# Estimates from a network trained on simulations for materials that may not exist (not first-principles results)

At the ML-r2SCAN+rVV10 level, Pb7H10N2O6 [P2_1] shows an electron effective mass of 0.6 m₀.
At the ML-r²SCAN level, KBaO(OH) [Cmcm] shows an electron effective mass of 0.5 m₀.
At the ML-r2SCAN+U level, RaCr(PO4)2 [C2/m] shows an electron effective mass of 2.3 m₀.
At the ML-r2SCAN+rVV10 level, InScSb2 [I-42d] shows an electron effective mass of 0.8 m₀.
According to ML-r2SCAN+rVV10, K4Ga2S5 [P-1] has an electron effective mass of 0.4 m₀.
At the ML-r²SCAN level, KLiGa2H8 [P32] shows an electron effective mass of 0.8 m₀.
According to ML-r2SCAN+rVV10, AsSI [C2/m] has an electron effective mass of 0.3 m₀.
According to ML-r²SCAN, Ba14ThZrAl6B6O36 [P-1] has an electron effective mass of 2.7 m₀.
At the ML-r²SCAN level, K6Mo4W2SeS15 [P-1] shows an electron effective mass of 4 m₀.
At the ML-r2SCAN+rVV10, without spin-orbit coupling, over all directions level, C3H7ClOSn [C2/m] shows an electron effective mass of 1.4 m₀.
According to ML-r2SCAN+rVV10, Cr2RuS5 [P-1] has an electron effective mass of 2.0 m₀.
According to ML-r2SCAN+rVV10, Rb4CdNiAs2SeS8 [P-1] has an electron effective mass of 6 m₀.
At the ML-r2SCAN+rVV10 level, Rb2Sc2PaTe6 [C2/m] shows an electron effective mass of 1.7 m₀.
According to ML-r²SCAN, BeNb2O6 [P-1] has an electron effective mass of 2.2 m₀.
At the ML-r²SCAN level, UP2Pd2S11 [P2_12_12_1] shows an electron effective mass of 12 m₀.
At the ML-r2SCAN+rVV10 level, K2TiTe3 [C2/c] shows an electron effective mass of 1.4 m₀.